Estimates for ideal, clean interfaces

estimated r2SCAN+rVV10 gives I4/mmm Sr4As2O(001) on F-43m AlP(100) a work of separation of 1.4 J m-2.
estimated r2SCAN+rVV10 gives Fddd TiSi2(001) on C2/c Ta2O5(100) (remark: this method failed a lab check: work of separation) a work of separation of 1.4 J m-2.
estimated r2SCAN+rVV10 predicts that I4/mcm Hf2Si(001) on P63/m Nb3S4(10-10) has a work of separation of 2.7 J m-2.
estimated r2SCAN+rVV10 predicts that In(101) bonded to scheelite-structured CaWO4(112) (remark: this method failed a lab check: a work of adhesion's change between two substrates) has a work of separation of 0.4 J m-2.
estimated r2SCAN+rVV10 predicts that tetragonal ZrAl3(101) deposited on TaN(10-10) [P-62m] has a work of separation of 3.6 J m-2.
estimated r2SCAN+rVV10 gives bcc Cs(110) deposited on trigonal Ti3O(0001) a work of separation of 0.9 J m-2.
estimated r2SCAN+rVV10 gives orthorhombic YGe3(010) deposited on cubic TiC(100) a work of separation of 2.2 J m-2.
estimated r2SCAN+rVV10 predicts that Pm-3n Nb3Au(111) on P-6m2 LiPd(0001) has a work of separation of 3.7 J m-2.
estimated r2SCAN+rVV10 gives hexagonal Ru2B3(10-12) deposited on cubic CoAl(100) a work of separation of 5.6 J m-2.
estimated r2SCAN+rVV10 predicts that hexagonal BeO(11-20) deposited on cubic GaN(100) has a work of separation of 2.9 J m-2.
estimated r2SCAN+rVV10 predicts that Fm-3m BaTe(100) on P2/c InNbO4(010) has a work of separation of 1.3 J m-2.
estimated r2SCAN+rVV10 predicts that Fdd2 PtF4(010) on F-43m CdTe(111)B has a work of separation of 1.1 J m-2.
estimated r2SCAN+rVV10 gives tetragonal ZrO2(101) deposited on zircon-type GdVO4(100) a work of separation of 1.4 J m-2.
estimated r2SCAN+rVV10 gives tetragonal Zr2Ni(211) deposited on hexagonal Ti(0001) a work of separation of 4 J m-2.
estimated r2SCAN+rVV10 gives rhombohedral As(0001) deposited on CsCl-type NdHg(110) a work of separation of 1.3 J m-2.
estimated r2SCAN+rVV10 gives hexagonal Ru(10-11) deposited on tetragonal CuAu(101) a work of separation of 3.9 J m-2.
estimated r2SCAN+rVV10 gives wolframite NiWO4(120) deposited on orthorhombic perovskite NaMgF3(010) a work of separation of 1.2 J m-2.
estimated r2SCAN+rVV10 predicts that Fd-3m LaRh2(100) on P4/mmm TaRu(110) has a work of separation of 4.2 J m-2.
estimated r2SCAN+rVV10 gives hexagonal Hf5Ge3(0001) deposited on zinc-blende BeTe(111)B (remark: this method failed a lab check: work of separation) a work of separation of 1.9 J m-2.
estimated r2SCAN+rVV10 predicts that tetragonal Mo2B(211) deposited on cubic YP(100) has a work of separation of 2.6 J m-2.
estimated r2SCAN+rVV10 predicts that P63/mmc WB2(0001) on Fd-3m YPt2(110) has a work of separation of 4.4 J m-2.